ML-r2SCAN gives GeC (P3m1) a maximum effective transverse piezoelectric coefficient e$_{31}$,f of 0.059 C/m². ML-r2SCAN gives Sr$_3$LaO$_3$Cl$_3$ (Pnma) (for T = 300 K) a C$_V$ of 1.69 MJ/(m³ K).